# A fitted model's guesses for real and hypothetical materials (not simulated directly)

Calculations on Sr6PoO8 (Fm-3m) with ML-r2SCAN + spin-orbit coupling yield a conduction spin splitting coefficient α of 0.0000 eV Å.
Calculations on BiSnSiPS6 (R3) with ML-r2SCAN + spin-orbit coupling yield a conduction spin splitting coefficient α of 0.8593 eV Å.
Calculations on LiSr2AsO (P2) with ML-r2SCAN + spin-orbit coupling yield a conduction spin splitting coefficient α of 0.0862 eV Å.
With ML-r2SCAN + spin-orbit coupling, we obtain for CsMoO3F (P21/m) a conduction spin splitting coefficient α of 0.0000 eV Å.
With ML-r2SCAN + spin-orbit coupling, we obtain for K2CaPbO4 (P-3) a conduction spin splitting coefficient α of 0.0000 eV Å.
With ML-r2SCAN + spin-orbit coupling, we obtain for NaYZnSe3 (Cmcm) a conduction spin splitting coefficient α of 0.0000 eV Å.
Calculations on YSc6In2PSe12O4 (Pmc21) with ML-r2SCAN + spin-orbit coupling yield a conduction spin splitting coefficient α of 0.0807 eV Å.
Calculations on Sr2H19C25ClO19 (Pm) with ML-r2SCAN + spin-orbit coupling yield a conduction spin splitting coefficient α of 0.0170 eV Å.
Calculations on C20H28Te4 (P-1) with ML-r2SCAN + spin-orbit coupling yield a conduction spin splitting coefficient α of 0.0000 eV Å.
Calculations on C14H15Cl2PS (P-1) with ML-r2SCAN + spin-orbit coupling yield a conduction spin splitting coefficient α of 0.0000 eV Å.
Calculations on Tl3ZnBr5 (I4/mcm) with ML-r2SCAN + spin-orbit coupling yield a conduction spin splitting coefficient α of 0.0000 eV Å.
Calculations on InGaAsPS8 (P-1) with ML-r2SCAN + spin-orbit coupling yield a conduction spin splitting coefficient α of 0.0000 eV Å.
With ML-r2SCAN + spin-orbit coupling, we obtain for TbO(NO3) (Pmmn) a conduction spin splitting coefficient α of 0.0000 eV Å.
With ML-r2SCAN + spin-orbit coupling, we obtain for C12H14F2I4N2Pb (P21/c) a conduction spin splitting coefficient α of 0.0000 eV Å.
Calculations on Na6GaN3 (P6/mmm) with ML-r2SCAN + spin-orbit coupling yield a conduction spin splitting coefficient α of 0.0000 eV Å.
With ML-r2SCAN + spin-orbit coupling, we obtain for Y2NS2 (P63/m) a conduction spin splitting coefficient α of 0.0000 eV Å.
Calculations on Mg3AlN3 (P63/m) with ML-r2SCAN + spin-orbit coupling yield a conduction spin splitting coefficient α of 0.0000 eV Å.
With ML-r2SCAN + spin-orbit coupling, we obtain for Pb3MgTa2O9 (I213) a conduction spin splitting coefficient α of 0.2860 eV Å.
With ML-r2SCAN + spin-orbit coupling, we obtain for TlZnScF6 (Imma) a conduction spin splitting coefficient α of 0.0000 eV Å.
Calculations on Y2O2Te (P-3m1) with ML-r2SCAN + spin-orbit coupling yield a conduction spin splitting coefficient α of 0.0000 eV Å.
With ML-r2SCAN + spin-orbit coupling, we obtain for Cs2PdCl2 (Cmcm) a conduction spin splitting coefficient α of 0.0000 eV Å.
Calculations on CsPSeS2 (Immm) with ML-r2SCAN + spin-orbit coupling yield a conduction spin splitting coefficient α of 0.0000 eV Å.
Calculations on Cs2K3NaBr6 (C2/m) with ML-r2SCAN + spin-orbit coupling yield a conduction spin splitting coefficient α of 0.0000 eV Å.
With ML-r2SCAN + spin-orbit coupling, we obtain for Sr5CaSe6 (C2/m) a conduction spin splitting coefficient α of 0.0000 eV Å.
Calculations on CdCrO4 (Cmcm) with ML-r2SCAN + spin-orbit coupling yield a conduction spin splitting coefficient α of 0.0000 eV Å.
With ML-r2SCAN + spin-orbit coupling, we obtain for Cs4RbAs2IBr11 (P1) a conduction spin splitting coefficient α of 0.1016 eV Å.
With ML-r2SCAN + spin-orbit coupling, we obtain for LiTi2(AsO4)3 (R-3c) a conduction spin splitting coefficient α of 0.0000 eV Å.
With ML-r2SCAN + spin-orbit coupling, we obtain for PuPaTa2Ir2O12 (R-3) a conduction spin splitting coefficient α of 0.0000 eV Å.
Calculations on N2H2O4 (P21/c) with ML-r2SCAN + spin-orbit coupling yield a conduction spin splitting coefficient α of 0.0000 eV Å.
With ML-r2SCAN + spin-orbit coupling, we obtain for GdYF6 (P42/m) a conduction spin splitting coefficient α of 0.0000 eV Å.
Calculations on RbNaAgP (P21/m) with ML-r2SCAN + spin-orbit coupling yield a conduction spin splitting coefficient α of 0.0000 eV Å.
With ML-r2SCAN + spin-orbit coupling, we obtain for Ga3WO6(BO3) (P63) a conduction spin splitting coefficient α of 0.1400 eV Å.